# A fitted model's guesses

Calculations on Mg on Na's site in Na2Te (Fm-3m) with ML-DD-RSH-CAM (remark: further charges may be stable) yield a transition level above valence band (+1/0) of 3.69 eV.
With ML-r²SCAN, we obtain for LuPu3Se7Zr18 (Pnnm, no. 58) an estimated band gap of 0.00 eV.
Calculations on CdInS4Y (Imma, no. 74) with ML-r2SCAN and r2SCAN+rVV10 yield a static permittivity of 13.2.
Calculations on the (10-1) surface of CdFeCu6Ge3S11 (P2/c) with ML-r2SCAN+rVV10 yield an ionization potential of 5.17 eV.
Calculations on a single Ca ↔ Ni site swap in CaNi2P2 (I4/mmm, no. 139) (charge: 0) with ML-r²SCAN yield an energy to exchange two nearby atoms of 5.24 eV.
With ML-DD-RSH-CAM, we obtain for a S antisite on the Ba site (S_Ba) in Ba3S8V2 (R-3m, no. 166) (remark: further charges may be stable) a transition level above valence band (+1/0) of 0.71 eV.
With ML-r²SCAN, we obtain for a film of Ni3Sn4 on cadmium telluride (110) an interface energy of 0.81 J/m².
With ML-r2SCAN and r2SCAN+rVV10, we obtain for ZnBe3Se4 (Pmn21) a static permittivity of 8.1.